hexagonal Y5Pt3N (space group P63/mcm) by ML-r²SCAN → predicted electronic band gap 0.0 eV
monoclinic Al3Sn2F17 (space group C2/c) by ML-r²SCAN → predicted electronic band gap 5.3 eV
BaS3(001) [P-421m] covered by PbSe(100) [Fm-3m] by ML-r2SCAN+rVV10 with HSE06 band edges → valence band step from BaS3 to PbSe 2.1 eV
NbIr3/CdS(000-1) metal-semiconductor junction by ML-r²SCAN → interfacial energy 1.3 J/m²
monoclinic NaLu2AgO4 (space group P2/m), (100) facet by ML-r2SCAN+rVV10 → ionisation energy 4.4 eV
Ca4PdZn3 (space group Pmm2) by ML-r²SCAN → formation energy per atom -0.4 eV atom⁻¹
non-crystalline SiTaLaOx (Si:Ta:La = 78:14:8) by ML-r²SCAN (remark: a learned potential made the glass) → static dielectric constant ε_0 6.0
amorphous P0.8Si0.2O2.4 on 4H-SiC by ML-r2SCAN with hybrid band edges (remark: a learned potential made the glass; this method failed a lab check) → conduction-edge offset (barrier for electrons) 4.6 eV
non-crystalline Hf-Al-O-N (cation ratio Hf:Al = 76:24, N/(N+O) = 0.4) by ML-r2SCAN+rVV10 (remark: a learned potential made the glass) → formation energy per atom (E_form) -2.8 eV atom⁻¹
orthorhombic Mg5Ag2 (space group Ibam), (170) facet by an ML model of the study of adsorption in HSE06+D4 (starting from r2SCAN+rVV10's structures) → energy of adsorption of oxygen from D4-corrected HSE06 -1.8 eV
rhombohedral Ga2AsP (space group R3m), Fe atom occupying a Ga lattice site (Fe_Ga) by ML-HSE (remark: further charges may be stable) → ε(+1/0) − E_v 0.0 eV
amorphous Si59Y35Al6 oxynitride with 17% N by an ML model of a learned potential → ρ 3.6 g/cm³
amorphous Zr86Fe14 oxide by ML-r2SCAN+rVV10 (remark: a learned potential made the glass) → Young's modulus of elasticity 135 GPa
monoclinic MgSb4Se9 (space group P2/c) by ML-r2SCAN, quasi-harmonic to first order → r2SCAN-calculated average linear thermal expansivity at T = 300 K 16 10⁻⁶/K
orthorhombic SrLa2Ta2O9 (space group Cmc21), pair of La_Sr and Sr_La antisite defects, charge: 0 by ML-r²SCAN → energy cost of swapping two nearby atoms 0.1 eV
Ba3Sr2Yb6Te3O20 (space group P1), (22-1) surface by ML-r2SCAN+rVV10 → specific surface energy 1.1 J/m²
hexagonal W2SeS3 (space group P-6m2) by ML-r2SCAN+rVV10 → orientation-averaged linear expansion coefficient α(300 K) 7 10⁻⁶/K
triclinic C10H23NO4 (space group P-1), neutral C vacancy (V_C), C-rich chemical potentials by ML-r²SCAN → E_f 0.6 eV
rhombohedral CsZn2ThBr8 (space group R-3) by ML-HSE → predicted electronic band gap 2.9 eV
monoclinic Sn3Se2O (space group C2/c) by ML-HSE → predicted electronic band gap 0.5 eV
triclinic CaGeO4 (space group P-1), native O interstitial (O_i), at the allowed chemical potentials that minimize its formation energy by ML-r2SCAN with HSE06 band edges (remark: further charges may be stable) → defect formation energy at mid-gap 1.8 eV
monoclinic Al2H3SeO (space group C2) by ML-r2SCAN and HSE06 → ε_∞ 3.4
β-Al1.25In0.25Ga0.5O3/β-Al0.25Ga1.75O3 on β-AlGaO3(010) by an ML model of a dielectric-dependent hybrid+SOC (remark: this method failed a lab check) → conduction band step from β-Al1.25In0.25Ga0.5O3 to β-Al0.25Ga1.75O3 -0.5 eV
non-crystalline Ga–As–S (14 at.% Ga, 29 at.% As and 57 at.% S) by an ML model of a learned potential → ρ 3.2 g/cm³
monoclinic ZnAl2Si2O8 (space group P21/c), (110) facet by ML-r²SCAN → specific surface energy 1.1 J/m²
HoHg(100) [Pm-3m] grown on BaO2(001) [I4/mmm] by ML-r2SCAN+rVV10 (remark: this method failed a lab check) → W_sep 6.5 J/m²
Fm-3m Al(100) on P6222 NbSi2(10-10) by ML-r2SCAN+rVV10 (remark: this method failed a lab check) → W_sep 2.8 J/m²
tetragonal Lu4Cu2SiAsSe2S2 (space group P4/mmm) by ML-r²SCAN → predicted electronic band gap 0.0 eV
tetragonal LaBiCu2O2Se2 (space group P4mm), Mg atom occupying a La lattice site (Mg_La) by ML-HSE (remark: further charges may be stable) → ε(0/-1) − E_v 0.0 eV
rhombohedral Tl2Mo6VCl18 (space group R-3), (01-12) facet by ML-r2SCAN+U → specific surface energy 0.2 J/m²
non-crystalline InSiZnOx (In:Si:Zn = 70:16:14) by ML-r²SCAN (remark: a learned potential made the glass) → static dielectric constant ε_0 14
rhombohedral Eu3Ni7B2 (space group R-3m) by ML-r²SCAN → plasma frequency 2.1 eV